Machine-learning estimates, not calculations

ML-predicted HSE06 predicts that the Ge_Hf-La_Zr pair in Hf0.5Zr0.5O2 in hafnia's polar orthorhombic form, with Hf and Zr in alternate (001) planes has a pair binding energy at total charge +2 of 0.55 eV. ML-estimated HSE06 predicts that a complex of substitutional molybdenum on the zirconium sublattice and a sodium atom at an interstitial site in monoclinic ZrO2 (space group P21/c) has a binding energy (attraction positive) for Mo_Zr(+1) + Na_i(+1) → Mo_Zr–Na_i(+2) of -0.04 eV. surrogate HSE06 predicts that the C_Al-Sc_Al pair in α-Al2O3 has a fixed-charge binding energy for C_Al(0) + Sc_Al(0) → C_Al–Sc_Al(0) of 0.61 eV. ML-HSE06 gives the Ta_Sn substitutional defect and substitutional Mo on the Sn site side by side in rutile SnO2 (space group P42/mnm) a binding energy at E_F = the conduction band's bottom of 0.21 eV. ML-predicted HSE06 gives Ga on Si's site next to interstitial Be in α-quartz SiO2 an energy released by the reaction Ga_Si(-1) + Be_i(0) → Ga_Si–Be_i(-1) of 0.59 eV. ML-HSE06 gives a nearest-neighbor pair of a Mn_i interstitial and a vacancy on the Si site in Si-I a stabilization energy of the pair in v_Si(0) + Mn_i(+1) → v_Si–Mn_i(+1) of 2.51 eV. estimated HSE06 gives Fe substituting for Zn paired with Ge replacing a Zn atom in InGaZnO4 (space group P2/m) (an ordered alloy) a binding energy (positive if they attract) (Fe_Zn(0) + Ge_Zn(+2) → Fe_Zn–Ge_Zn(+2)) of 0.08 eV. ML-HSE06 predicts that a nearest-neighbor pair of titanium replacing a germanium atom and bromine in place of one oxygen atom in rutile GeO2 has a binding energy (positive if they attract) (Fermi level at the valence band's top) of 0.09 eV. ML-predicted HSE06 predicts that the B-on-Si substitution next to Mn at an interstitial site in 4H-SiC has a binding energy (positive if they attract) (B_Si(-1) + Mn_i(+2) → B_Si–Mn_i(+1)) of 2.43 eV. surrogate HSE06 predicts that the nearest-neighbour configuration of one P atom in place of a host Te atom and Ag on the Cd sublattice in zinc-blende CdTe has a neutral binding energy of 0.69 eV. ML-HSE06 gives a vacancy on the Ga site paired with a Ni atom at an interstitial site in zinc-blende GaAs (space group F-43m) a binding energy (positive if they attract) (Fermi level at the conduction band's bottom) of 0.82 eV. ML-estimated HSE06 gives Ga on Al's site next to interstitial Cl in 2H-AlN a pair binding energy (Ga_Al(0) + Cl_i(+1) → Ga_Al–Cl_i(+1)) of 0.12 eV. surrogate HSE06 predicts that a nearest-neighbor pair of a S_O substitution and a nitrogen atom occupying an oxygen site in wurtzite ZnO has a binding energy (Fermi level at the valence band's top) of 0.54 eV. estimated hybrid DFT (HSE06) predicts that the complex formed by interstitial vanadium and a substitutional aluminum impurity in diamond (C) has a pairing energy for Al$_{\mathrm{C}}$′ + vanadium$_{\mathrm{i}}^{×}$ → (Al$_{\mathrm{C}}$–vanadium$_{\mathrm{i}}$)′ (isolated defects minus complex) of 1.13 eV. estimated HSE06 gives the Fe_i defect paired with Hf on the Ga sublattice at nearest-neighbour distance in hexagonal GaN a binding energy of the +3 complex of -0.86 eV. estimated HSE06 gives a single As atom replacing O in the first coordination shell of substitutional Mg on the Hf site in monoclinic HfO2 an energy gain upon As_O(-1) + Mg_Hf(-2) → As_O–Mg_Hf(-3) of -0.19 eV. ML-HSE06 gives the B_In substitutional defect with interstitial O as its nearest neighbour in zinc-blende InP (space group F-43m) a stabilization energy of the pair in B_In(0) + O_i(0) → B_In–O_i(0) of 0.45 eV.